Machine-learning estimates, not calculations

Task: estimate the ML-estimated r²SCAN+rVV10 result for CaH2(001)/BaTe(100).
Answer: work of separation 0.5 J/m2

Q: What does ML-estimated r²SCAN+rVV10 give for Sr2NI(0001)/AgScSe2(10-10)?
A: The work of separation is 1 J/m2.

Task: estimate the ML-estimated r²SCAN+rVV10 result for Mo2N(001)/FeSi(110) (remark: this method failed a lab check: work of separation).
Answer: work of separation 3.7 J/m2

Q: What does ML-estimated r²SCAN+rVV10 give for Co2AlSi2(0001)/TaN(10-11) [P-6m2]?
A: The work of separation is 3.6 J/m2.

Task: estimate the ML-estimated r²SCAN+rVV10 result for NiB(110)/NdMg2(111).
Answer: work of separation 3.4 J/m2

Q: What does ML-estimated r²SCAN+rVV10 give for P6/mmm SrAg5(0001) on Pnma GeS(100) (remark: this method failed a lab check: work of separation)?
A: The work of separation is 0.9 J/m2.

Q: What does ML-estimated r²SCAN+rVV10 give for TaTe2(20-1)/Y2C(0001)?
A: The work of separation is 2.4 J/m2.

Task: estimate the ML-estimated r²SCAN+rVV10 result for Hf2N2S(0001)/TbPO4(100).
Answer: work of separation 1.2 J/m2